Estimates, from a fitted model

For each compound: ML-estimated bandgap [eV]; ML-estimated Debye temperature θ_D [K]; ML-estimated melting point [kelvin]; ML-estimated volume modulus [GPa]; ML-estimated Hill shear modulus [GPa]
hexagonal Tm$_{0.8}$Ho$_{0.2}$H$_3$O$_3$ (P6$_3$/m, No. 176): 5.62, 398, 943, 74, 33.2
PrFe$_3$O$_6$: 1.90, 459, 1778, 154, 61
YCsS$_2$: 3.89, 268, 1880, 46.1, 27.7
orthorhombic Al$_{0.32}$La$_{0.68}$HO$_2$ (Pmn2$_1$, No. 31): 5.79, 428, 1394, 97, 45.6
Zn$_{0.13}$Hg$_{0.87}$Se: 0.48, 154, 1046, 56, 15.9
Ba3SbB0.2Nd0.8O3: 1.49, 228, 1909, 50, 27.4
Mg$_4$NaP$_3$: 1.98, 433, 1487, 48.6, 29.0
SiBrO: 5.28, 196, 608, 13.5, 9.9
Zn$_2$Cs$_4$Sb$_2$S$_7$: 2.96, 158, 987, 17.6, 9.0
NdRb$_3$P$_2$S$_8$: 3.17, 197, 1105, 20.1, 10.7
GdSr$_{3.85}$Ba$_{0.15}$B$_3$O$_{10}$: 5.82, 405, 1784, 90, 40.1
ScErO$_3$: 5.87, 512, 2398, 177, 91
Ba$_{0.7}$Mg$_{0.3}$Ca$_2$Si$_3$O$_9$: 7.13, 546, 1703, 99, 53
Ba0.6Sr3.4As3: 1.19, 227, 1749, 39.5, 22.8
VFeCa$_2$O$_6$: 1.66, 544, 1691, 143, 64
AlGa$_2$EuSe$_6$: 2.12, 216, 1291, 41.1, 20.5
Fd-3m Gd2W2O7: 0.82, 410, 2081, 167, 78
Gd2HfS5: 1.54, 295, 1881, 89, 45.4
InCa$_3$P$_3$: 1.54, 349, 1599, 53, 32.7
orthorhombic CuIn$_2$TlSe$_4$ (Cmcm, No. 63): 1.15, 180, 1012, 36.1, 16.8
Na3Sm2YSe4S2: 2.97, 260, 1627, 42.1, 26.9
Sn4Te3Cd4As5: 0.44, 184, 871, 45.7, 18.7
Gd$_{0.03}$Y$_{0.97}$I$_3$: 3.50, 126, 1112, 13.6, 8.0
Tc$_3$Cl$_7$O$_7$: 2.29, 173, 369, 11.2, 7.3